# Estimates from a network trained on simulations for real and hypothetical materials (not simulated directly)

an ML model of the study of adsorption in HSE06 (starting from r²SCAN's structures) gives Zr2GaC MAX phase(11-24) surface an E_ad of H using HSE06 of -1.16 eV.
ML-r²SCAN+rVV10 with HSE06 band edges gives the CrSi2-type NbGe2(10-10)/cubic Ge(111) contact (remark: this method failed a lab check) a Schottky barrier to the conduction band of 0.66 eV.
ML-r²SCAN+rVV10 predicts that the (0001) surface of BeZn3Si4O12 (P63/mmc) (from the bulk band edges) has an E_vac − E_VBM of 6.72 eV.
ML-r²SCAN+rVV10 with HSE06 band edges predicts that Pt(001) on top of LaPO4(001) has a Schottky barrier to the conduction band of 4.17 eV.
ML-r²SCAN+rVV10 with HSE06 band edges gives HfSiS/1L GaSe (remark: this method failed a lab check) a Schottky barrier to the conduction band of 1.40 eV.
ML-r2SCAN meta-GGA predicts that MnSn2I6 (P-31m) has an average electron effective mass of 0.61 mₑ.
ML-r²SCAN with HSE06 band edges predicts that an As-on-Se substitution in ScSe2 (C2/m) (at the allowed chemical potentials that minimize its formation energy) (remark: further charges may be stable) has a defect formation energy E^f for a mid-gap Fermi level of 1.75 eV.
ML-r2SCAN meta-GGA gives Y2AlSi (P2_1/m) a plasma frequency of 2.96 eV.